Compound & Space group & Case & Method & Remark & Result \\
\hline
Zn$_3$ScGaO$_6$ & #160 & - & ML-DFT-HSE06 & - & electronic permittivity 3.7 \\
amorphous Ge26As10Te52S12 & - & - & ML-r²SCAN+rVV10 & a learned potential made the glass & density 5.0 g/cm³ \\
ML WSi$_2$N$_4$ contacted by Td-WTe$_2$ & - & - & ML-r²SCAN+rVV10 with HSE06 band edges & this method failed a lab check & electron barrier 1.6 eV \\
PbVO3 & P21/m & neutral O vacancy, O-rich & ML-r²SCAN+U & - & defect formation energy 4.3 eV \\
In$_{0.8125}$Al$_{0.1875}$As$_{0.5625}$P$_{0.4375}$–In$_{0.25}$Al$_{0.375}$Ga$_{0.375}$As$_{0.25}$Sb$_{0.75}$ heterointerface, pseudomorphic on InP(001) & - & - & ML-HSE06 + SOC & this method failed a lab check & electron barrier from the first layer into the second 0.6 eV \\
In$_{0.25}$Ga$_{0.75}$As$_{0.75}$Sb$_{0.25}$–In$_{0.1875}$Al$_{0.125}$Ga$_{0.6875}$As heterointerface, pseudomorphic on InP(001) & - & - & ML-HSE06 + SOC & this method failed a lab check & hole barrier from the first layer into the second 0.2 eV \\
PO$_2$ & #15 & - & ML-DFT-r2SCAN & - & static permittivity 5.9 \\
Pnma Pd$_3$B(010)/Pm-3m ScAl$_3$(100), fit 2 & - & - & ML-r²SCAN+rVV10 & this method failed a lab check & work of separation 3.6 J/m² \\
R-3c Al$_2$O$_3$(01-12)/R-3c NdAlO$_3$(10-14) & - & - & ML-r²SCAN+rVV10 & this method failed a lab check & work of separation 2.1 J/m² \\
Y$_8$Al$_8$O$_{23}$ & #107 & neutral vacant yttrium site, Y-rich & ML-r²SCAN+U & - & defect formation energy 3.0 eV \\
P2$_1$/c SrBiO$_3$(10-1)/Fd-3m ZnAl$_2$O$_4$(110) & - & - & ML-r²SCAN+rVV10 & this method failed a lab check & work of separation 2.4 J/m² \\
Ti4Zr2N5 & C2/m & - & ML-DFT-PBEsol & - & bulk modulus 239 GPa \\
MgZn$_7$O$_8$ & #8 & nitrogen replacing oxygen & ML-r²SCAN with HSE06 band edges & further charges may be stable & transition level above valence band (0/-1) 1.7 eV \\
C$_8$H$_9$N$_3$O$_3$(010) surface & #4 & - & ML-r²SCAN+rVV10 & - & surface energy 0.1 J/m² \\
MgNbO3 & P21/c & at 300 K & ML-DFT-r2SCAN & - & isotopically pure lattice thermal conductivity 6 W/(m K) \\
NiZrO$_3$ & #161 & - & ML-DFT-HSE06 & - & estimated band gap 5.0 eV \\
ML HfSe$_2$ contacted by TaN(110) & - & - & ML-r²SCAN+rVV10 & - & unrelaxed work of separation 1.6 J/m² \\
Zr$_4$MnSe$_2$S$_6$ & #2 & - & ML-DFT-r2SCAN & - & estimated band gap 0.0 eV \\
ScSe$_2$ & #12 & fluorine replacing selenium, in the growth that favours it most & ML-r²SCAN with HSE06 band edges & further charges may be stable & formation energy with Fermi level in mid gap 1.2 eV \\
ZnP$_2$ & #14 & selenium replacing phosphorus & an ML model of the study of a defect (r²SCAN, against HSE06's band edges) & further charges may be stable & defect's formation energy in mid-gap, under the growth that favours it 1.6 eV \\
P-6m2 WN(10-10)/P-4m2 Ga$_2$AsP(001) [zincblende (100)] & - & - & ML-r²SCAN+rVV10 with HSE06 band edges & this method failed a lab check & electron barrier 1.5 eV \\
In0.8125Ga0.1875As/In0.1875Al0.3125Ga0.5As on In0.375Al0.625As(001) & - & - & ML-HSE06 + SOC & this method failed a lab check & electron barrier from the first layer into the second 0.6 eV \\
A15 Ta$_3$Sb(100) surface & - & - & ML-DFT-r2SCAN & - & work function 3.9 eV \\
a-SiO$_2$/a-HfO$_2$ (oxide layer: 50% In + 50% Ti) & - & - & ML-DFT-r2SCAN & a learned potential made the glass; this method failed a lab check; the HfO2 is largely crystalline & threshold shift -0.09 V \\
ZrSi$_{12}$Ir$_9$Os$_6$Pt$_{12}$ & #12 & - & ML-DFT-PBEsol & - & bulk modulus 273 GPa \\
IrNiIn$_2$ & #136 & - & ML-DFT-r2SCAN & - & bulk modulus 153 GPa \\
Sb$_2$(PSe$_4$)$_3$ & #148 & - & ML-DFT-HSE06 & - & estimated band gap 0.0 eV \\
Er3Si5 on AlGaN2(0001) & - & - & ML-r²SCAN with HSE06 band edges & this method failed a lab check; 4f levels left out & electron barrier 1.5 eV \\
interface between a-Sr$_{0.6}$Ga$_{0.4}$O$_{1.2}$ and InP & - & - & ML-r²SCAN with hybrid band edges & a learned potential made the glass; this method failed a lab check & electron barrier 1.7 eV \\
Fm-3m BaS(100) on P3221 SiO2(10-10) & - & - & ML-r²SCAN+rVV10 with HSE06 band edges & - & valence offset (film less substrate) 2.5 eV \\
Sb(0001)–BaSO$_4$(100) interface & - & - & ML-r²SCAN+rVV10 with HSE06 band edges & - & electron barrier 3.5 eV \\
ZrS$_2$ & #194 & neodymium replacing zirconium, in the growth that favours it most & ML-r²SCAN+rVV10 with HSE06 band edges & further charges may be stable & formation energy with Fermi level in mid gap 1.9 eV \\